{"compound": "TiNbAsO6", "space_group": "P-1", "method": "ML-r2SCAN+U", "G-modulus [GPa]": 59}
{"compound": "Na3NdB2O6", "space_group": "No. 14", "method": "ML-r2SCAN meta-GGA", "G-modulus [GPa]": 30.3}